Learned estimates of DFT results:

ML-r2SCAN meta-GGA gives cubic Cl7HLi7 in Fm-3m (calculated at 300 K) a lattice contribution to thermal conductivity in the isotopically pure limit of 1.51 W m⁻¹ K⁻¹.
ML-r²SCAN+rVV10 gives Fr2AgPS4 in P-1 (at 300 K) a lattice contribution to thermal conductivity in the isotopically pure limit of 0.39 W m⁻¹ K⁻¹.
ML-r²SCAN+rVV10 gives Mg2Ge2As3P in C2 (at 300 K) a lattice contribution to thermal conductivity in the isotopically pure limit of 14.6 W m⁻¹ K⁻¹.
ML-r²SCAN+rVV10 predicts that orthorhombic HfSnTe4 in Cmc2_1 has an isotopically pure average lattice thermal conductivity at 300 K (r2SCAN, BTE) of 2.52 W m⁻¹ K⁻¹.
ML-r2SCAN meta-GGA predicts that rhombohedral La6O12Os in R-3 (calculated at 300 K) has a lattice contribution to thermal conductivity in the isotopically pure limit of 3.15 W m⁻¹ K⁻¹.
ML-r2SCAN meta-GGA gives orthorhombic O15Ra5Ta4 in Imma an isotopically pure average lattice thermal conductivity at 300 K (r2SCAN, BTE) of 2.16 W m⁻¹ K⁻¹.
ML-r2SCAN meta-GGA gives Ga3AlP4 in P-43m (at 300 K) a lattice contribution to thermal conductivity in the isotopically pure limit of 62 W m⁻¹ K⁻¹.
ML-r2SCAN meta-GGA gives triclinic LiPS4Sr in P-1 (calculated at 300 K) a lattice contribution to thermal conductivity in the isotopically pure limit of 1.14 W m⁻¹ K⁻¹.
ML-r²SCAN+rVV10 gives ZnCdSe2 in C2 (at 300 K) a lattice contribution to thermal conductivity in the isotopically pure limit of 5.4 W m⁻¹ K⁻¹.
ML-r2SCAN meta-GGA predicts that trigonal GaInIrO6 in P-31c (calculated at 300 K) has a lattice contribution to thermal conductivity in the isotopically pure limit of 10.1 W m⁻¹ K⁻¹.
ML-r²SCAN+U gives monoclinic Bi4O15TeW2 in C2/c (calculated at 300 K) a lattice contribution to thermal conductivity in the isotopically pure limit of 1.61 W m⁻¹ K⁻¹.
ML-r2SCAN meta-GGA predicts that W2N2S in P63/mmc (at 300 K) has a lattice contribution to thermal conductivity in the isotopically pure limit of 158 W m⁻¹ K⁻¹.
ML-r2SCAN meta-GGA gives cubic OSeTi in P2_13 an isotopically pure average lattice thermal conductivity at 300 K (r2SCAN, BTE) of 7.8 W m⁻¹ K⁻¹.
ML-r2SCAN meta-GGA gives monoclinic Al3B4NdS12 in C2/c (calculated at 300 K) a lattice contribution to thermal conductivity in the isotopically pure limit of 2.23 W m⁻¹ K⁻¹.
ML-r²SCAN+rVV10 predicts that tetragonal O6SnTi2 in P-42_1m (calculated at 300 K) has a lattice contribution to thermal conductivity in the isotopically pure limit of 5.3 W m⁻¹ K⁻¹.
ML-r2SCAN meta-GGA gives monoclinic NaO8Sc4 in C2/m (calculated at 300 K) a lattice contribution to thermal conductivity in the isotopically pure limit of 6.6 W m⁻¹ K⁻¹.